Q: What does ML-r2SCAN + SOC give for CsNa(OH)I in P63mc?
A: The coefficient α of the SOC-induced valence-band spin splitting is 0.0969 eV Å.

Q: What does ML-r2SCAN + SOC give for LiBiBr4 in P2/m?
A: The coefficient α of the SOC-induced valence-band spin splitting is 0.0000 eV Å.

Task: estimate the ML-r2SCAN + SOC result for C18H17FP2O in P-1.
Answer: coefficient α of the SOC-induced valence-band spin splitting 0.0000 eV Å

Q: What does ML-r2SCAN + SOC give for TeO3 in Pm-3m?
A: The coefficient α of the SOC-induced valence-band spin splitting is 0.0000 eV Å.

Q: What does ML-r2SCAN + SOC give for C8H12CdCl2F6O6 in P-1?
A: The coefficient α of the SOC-induced valence-band spin splitting is 0.0000 eV Å.

Q: What does ML-r2SCAN + SOC give for Ba2PO3I in Pnma?
A: The coefficient α of the SOC-induced valence-band spin splitting is 0.0000 eV Å.

Task: estimate the ML-r2SCAN + SOC result for C6H4BaN2O5 in P-1.
Answer: coefficient α of the SOC-induced valence-band spin splitting 0.0000 eV Å

Q: What does ML-r2SCAN + SOC give for C18H28Cl4N4O10S2Zn in P-1?
A: The coefficient α of the SOC-induced valence-band spin splitting is 0.0000 eV Å.

Task: estimate the ML-r2SCAN + SOC result for NiAlTe2 in P42/m.
Answer: coefficient α of the SOC-induced valence-band spin splitting 0.0000 eV Å

Q: What does ML-r2SCAN + SOC give for CsCoSiO4 in Imma?
A: The coefficient α of the SOC-induced valence-band spin splitting is 0.0000 eV Å.

Q: What does ML-r2SCAN + SOC give for C20H14CdN16S2 in P-1?
A: The coefficient α of the SOC-induced valence-band spin splitting is 0.0000 eV Å.

Task: estimate the ML-r2SCAN + SOC result for Cd2GaTaO6 in C2.
Answer: coefficient α of the SOC-induced valence-band spin splitting 0.1571 eV Å

Task: estimate the ML-r2SCAN + SOC result for Pr3ONTe2 in C2/m.
Answer: coefficient α of the SOC-induced valence-band spin splitting 0.0000 eV Å

Task: estimate the ML-r2SCAN + SOC result for CrSbF6 in P1.
Answer: coefficient α of the SOC-induced valence-band spin splitting 0.0742 eV Å

Task: estimate the ML-r2SCAN + SOC result for Sr3Sb2O6 in P-1.
Answer: coefficient α of the SOC-induced valence-band spin splitting 0.0000 eV Å

Task: estimate the ML-r2SCAN + SOC result for K2Ge(SeO3)2 in P-1.
Answer: coefficient α of the SOC-induced valence-band spin splitting 0.0000 eV Å

Q: What does ML-r2SCAN + SOC give for TlMgP3O9 in P2221?
A: The coefficient α of the SOC-induced valence-band spin splitting is 0.0748 eV Å.

Task: estimate the ML-r2SCAN + SOC result for Ba2Li2ThSe5 in C2/m.
Answer: coefficient α of the SOC-induced valence-band spin splitting 0.0000 eV Å

Task: estimate the ML-r2SCAN + SOC result for Sc3VCr2P3S7 in P-1.
Answer: coefficient α of the SOC-induced valence-band spin splitting 0.0000 eV Å

Q: What does ML-r2SCAN + SOC give for P8H8N2O4Se2 in P21/c?
A: The coefficient α of the SOC-induced valence-band spin splitting is 0.0000 eV Å.

Q: What does ML-r2SCAN + SOC give for BaGaTaO5 in C2/c?
A: The coefficient α of the SOC-induced valence-band spin splitting is 0.0000 eV Å.

Task: estimate the ML-r2SCAN + SOC result for KPaFe2TeO11 in I212121.
Answer: coefficient α of the SOC-induced valence-band spin splitting 0.0724 eV Å

Task: estimate the ML-r2SCAN + SOC result for LuZn2WN7 in Pmc21.
Answer: coefficient α of the SOC-induced valence-band spin splitting 0.1049 eV Å

Q: What does ML-r2SCAN + SOC give for La2CuInS5 in Pnma?
A: The coefficient α of the SOC-induced valence-band spin splitting is 0.0000 eV Å.